Machine-learning estimates, not calculations

- wurtzite GaN, P_Ga-Fe_i complex: ML-predicted HSE06 (remark: shallow levels aren't counted) +1/0 thermodynamic level below the CBM 0.49 eV
- monoclinic Ga₂O₃, defect pair of a vanadium interstitial defect and Ge substituting for Ga: ML-predicted HSE06 E_bind (Ge_Ga⁺ + vanadiumᵢ³⁺ → (Ge_Ga-vanadiumᵢ)⁴⁺, positive means attraction) -1.02 eV
- cubic diamond (C), substitutional Al on the C sublattice next to Sc on the C site: estimated HSE06 fixed-charge binding energy (q = -2) -2.43 eV
- polar orthorhombic HfO2, Ag on Hf's site next to Sn on Hf's site: ML-predicted HSE06 (remark: shallow levels aren't counted) transition level above valence band (0/-1) 0.91 eV
- zinc-blende AlAs (F-43m), one Li atom in an interstitial position directly beside one Te atom in place of a host As atom: surrogate HSE06 (remark: shallow levels aren't counted) depth of the +2/0 level below the CBM 0.15 eV
- InP (F-43m), I migration by the vacancy mechanism, zinc-blende, on P's site, paired with a vacancy of P, charge -1: surrogate HSE06 diffusion barrier 2.66 eV
- 4H-SiC (P63mc), P_Si-V_Si complex: ML-estimated HSE06 binding energy of the neutral pair 2.51 eV
- MgO (Fm-3m), migration of interstitial Lu, rock-salt, charge +3: ML-estimated HSE06 activation energy for migration 3.3 eV
- diamond cubic Si (Fd-3m), interstitial vanadium (V, which isn't a vacancy) next to interstitial vanadium (V, which isn't a vacancy): surrogate HSE (remark: shallow levels aren't counted) transition level below conduction band (+1/0) 0.41 eV
- cubic GaAs, complex of silicon replacing an arsenic atom and a carbon interstitial: ML-predicted HSE06 binding energy (positive if they attract) (Si_As(-1) + C_i(+2) → Si_As–C_i(+1)) 1.5 eV
- zincite (ZnO), Br on O's site next to Li on Zn's site: estimated HSE06 (remark: shallow levels aren't counted) +1/0 level relative to the VBM 0 eV
- α-Al2O3, nearest-neighbor pair of gallium replacing an aluminum atom and a Ba_Al substitution: estimated HSE06 binding energy (positive if they attract) (between neutral defects) 0.22 eV
- monoclinic ZrO2, first-neighbour pair formed by Ba on the Zr sublattice and Nb on the Zr sublattice: estimated HSE06 (remark: shallow levels aren't counted) thermodynamic charge transition level (+1/-1) from the valence band 1.43 eV
- cubic BAs (F-43m), Be-on-B substitution and interstitial N on neighbouring sites: ML-predicted HSE06 (remark: shallow levels aren't counted) location of ε(0/-1) above the valence band edge 0.9 eV
- wurtzite AlN (P63mc), 1NN complex of Mo on the Al sublattice with the Be-on-Al substitution: surrogate HSE06 binding energy (positive if they attract) (Fermi level at mid-gap) 0.68 eV
- rutile TiO2 (P42/mnm), complex of substitutional P on the O sublattice and Si substituting for Ti: ML-HSE06 (remark: shallow levels aren't counted) energy of the +7/+5 transition below the conduction band bottom 2.11 eV
- quartz (SiO2) (P3221), O interstitial paired with one C atom in place of a host O atom at nearest-neighbour distance: surrogate HSE06 (remark: shallow levels aren't counted) ε(0/-1) above the valence band maximum 5.16 eV
- β-Si3N4, one Sn atom in place of a host Si atom and a single Te atom replacing N side by side: estimated HSE06 charge-conserving binding energy for Sn_Si(0) + Te_N(+2) → Sn_Si–Te_N(+2) 0.29 eV
- zinc-blende GaP, complex of substitutional Sn on the Ga site and Ta occupying one Ga site at nearest-neighbour separation: estimated HSE06 (remark: shallow levels aren't counted) E(+3/+2) − E_VBM 0.46 eV
- hexagonal La2O3, Ga_La-V_O complex: ML-predicted HSE06 (remark: shallow levels aren't counted) +2/+1 level, VBM-referenced 3.84 eV
- bulk 2H-MoS2, Mg_Mo-P_S complex: estimated HSE06 pair binding energy at total charge -2 0.2 eV
- h-BN, nearest-neighbor pair of Zn at a B site and B replacing a N atom: estimated HSE06 binding energy (positive if they attract) (B_N(0) + Zn_B(-1) → B_N–Zn_B(-1)) 0.66 eV
- zircon, ZrSiO4, Ge_Si-Zr_Si complex: estimated HSE06 (remark: shallow levels aren't counted) +2/+1 transition level relative to the CBM (downward) 6.38 eV
- GeO2 (P42/mnm), migration of interstitial Pd, rutile, charge +4: ML-estimated HSE06 migration barrier 1.82 eV